Approximate values: calculated results with some random noise added.

Modelling a vertical MoTeSe/PtSeTe heterostructure of monolayers (remark: this method failed a lab check: barrier for holes) with approximate r2SCAN+rVV10 with HSE06 band edges, one finds that the VBO (bottom layer − the top layer) is 0.74 eV.
Evaluating the complex binding energy for neutral pair from neutral constituents (> 0 is attractive) for the Ga-Mg pair (Ga$_\text{Si}$–Mg$_\text{Si}$) in 4H-silicon carbide (P6$_{3}$mc) with approximate DFT-HSE06 gives 0.4 eV.
For the complex binding energy for neutral pair from neutral constituents (> 0 is attractive) for As on N's site next to Be on Ga's site in wurtzite GaN (P63mc) (remark: As_N–Be_Ga can rearrange into a lower defect), the approximate DFT-HSE06 value is 1.55 eV.
Within the approximate HSE06 + SOC approximation, the VBO (first layer − the second layer) for Hg0.1875Zn0.8125S0.75Te0.25/GaAs on GaAs(110) takes the value -0.61 eV.
At the approximate r2SCAN+rVV10 level, the ideal work of separation for scandium (0001)/C-terminated Ti$_{3}$AlC (111) is about 4.3 J m-2.
